## Dy4Be6Cu3C3O21 (R-3m, No. 166)
ML-r²SCAN and HSE06 results
static relative permittivity: 12.1

## Nb4Mo2AlBi (Pmmm), (001) surface
ML-r²SCAN results
specific surface energy: 1.86 J/m²

## Hf6Si2C3F22 (C2, No. 5), calculated at 300 K
ML-r²SCAN results
lattice thermal conductivity without isotope scattering: 2.05 W/mK

## SrCrReS6 (P312), (2-1-12) surface
ML-r²SCAN results
E_vac − E_VBM: 5.46 eV